Surrogate-model predictions

ML-estimated HSE06 predicts that the As_Ga-Ta_Ga pair in wurtzite GaN has a binding energy (positive if they attract) (As_Ga(+2) + Ta_Ga(+2) → As_Ga–Ta_Ga(+4)) of -1.69 eV.
ML-HSE06 gives the nearest-neighbour configuration of Li substituting for Hf and interstitial Li in monoclinic HfO2 (P21/c) a binding energy (positive if they attract) (between neutral defects) of 5.54 eV.
ML-estimated HSE06 predicts that the 1NN complex of one Te atom in place of a host O atom with Ti substituting for Ga in β-Ga2O3 (remark: shallow levels aren't counted) has a thermodynamic charge transition level (+3/+1) from the valence band of 1.3 eV.
surrogate HSE06 predicts that substitutional Sr on the Al site in the first coordination shell of an extra Na atom between lattice sites in corundum (Al2O3) (remark: shallow levels aren't counted) has a +1/0 ionization level above the VBM of 0.89 eV.
ML-estimated hybrid DFT (HSE06) predicts that Zn on a lattice site next to interstitial vanadium in diamond cubic Si (Fd3̄m, #227) has a binding energy (positive if they attract) (between neutral defects) of 2.62 eV.
ML-estimated HSE06 predicts that P on Si's site next to interstitial Li in α-quartz SiO2 has a binding energy of the pair in charge state 0 of 2.1 eV.
surrogate HSE06 predicts that substitutional Be on the Si site paired with Ca occupying one Si site at nearest-neighbour distance in 4H-SiC has a complex binding energy with E_F at the valence band's top of 1.41 eV.